Wherever a method is named below, the value is a machine-learned estimate of what it would give, not a calculation or measurement. Some random noise has been added.

For scandium at an interstitial site at the V3Pd/Si(110) interface (remark: an idealized interface), the bulk-to-interface segregation energy at the ML-estimated DFT-r2SCAN level of theory is -2.1 eV.
In the ML-estimated DFT-r2SCAN description of the carbon interstitial placed at the Al (fcc)-on-Si(110) interface (remark: an idealized interface), the segregation energy (minimum dopant energy over interface sites minus its energy within the semiconductor) is -2.11 eV.
The ML-estimated DFT-r2SCAN value of the segregation energy (dopant energy at the best interface site minus that inside the semiconductor) for boron occupying one Ge site at the interface of Ge(111) with an overlayer of Y5Ge3 (remark: an idealized interface) is -0.6 eV.
Here the bulk-to-interface transfer energy (dopant energy at the best interface site minus that in the semiconductor) for the platinum interstitial located at the SiGe(110)/Ru boundary (remark: an idealized interface) is given by ML-estimated DFT-r2SCAN as about -2.03 eV.
For the minimum segregation energy (interface minus semiconductor interior, at the most favourable site) of the Gd/SiGe(100) heterointerface hosting the aluminum interstitial (remark: an idealized interface), ML-estimated DFT-r2SCAN yields -3.2 eV.
The predicted segregation energy (negative when the best interface site is more stable than a site inside the semiconductor) for substitutional sulfur on the Si site in the interfacial region of Zn (hcp)/Si(111) (remark: an idealized interface), using ML-estimated DFT-r2SCAN, is -2.3 eV.
Q: What is the ML-estimated DFT-r2SCAN solute segregation energy (energy with the dopant at its preferred interface site less that with it in the semiconductor) for the vanadium interstitial at the interface of NiSi on Ge(100) (remark: an idealized interface)? A: -2.55 eV.
System: magnesium at a site normally held by Si where Sc2O3 meets Si3Ge(001) (remark: an idealized interface; a learned potential made the glass); functional: ML-estimated DFT-r2SCAN; segregation energy (minimum dopant energy over interface sites minus its energy within the semiconductor): about -1.7 eV.
At the ML-estimated DFT-r2SCAN level, the best-site segregation energy for one selenium atom in place of a host Si atom at the interface of Si(100) with an overlayer of Y2In (remark: an idealized interface) is -2.9 eV.
The entry for titanium at an interstitial site at the interface of Ge(100) with an overlayer of Al0.8Y0.2O1.5 (remark: an idealized interface; a learned potential made the glass) records the ML-estimated DFT-r2SCAN segregation energy per dopant atom as about -3.1 eV.
As for an extra sodium atom between lattice sites at the interface of Sb on Ge(100) (remark: an idealized interface), the best-site segregation energy (interface minus semiconductor interior) with ML-estimated DFT-r2SCAN comes out at about -2.5 eV.
Applied to Zr0.7La0.3O1.85 on Si(100) with nitrogen substituting for Si at the interface (remark: an idealized interface; a learned potential made the glass), ML-estimated DFT-r2SCAN gives the bulk-to-interface transfer energy (dopant energy at the best interface site minus that in the semiconductor) as -2.05 eV.
If ML-estimated DFT-r2SCAN is used for substitutional carbon on the Ge site at the plane of contact between Sr (fcc) and Ge(100) (remark: an idealized interface), the resulting dopant segregation energy (positive if the dopant prefers the semiconductor interior to every interface site) is -0.4 eV.
The energy of segregation (dopant at the optimal interface site minus dopant in the semiconductor) that ML-estimated DFT-r2SCAN assigns to bismuth on a host lattice site at the HfN (rock salt)/SiGe(110) interface (remark: an idealized interface) is about -1.66 eV.
The predicted interfacial segregation energy for an interface between Ti3Au (relaxed from COD 1510314) and Si(100) containing gallium on a host lattice site (remark: an idealized interface), using ML-estimated DFT-r2SCAN, is -0.85 eV.
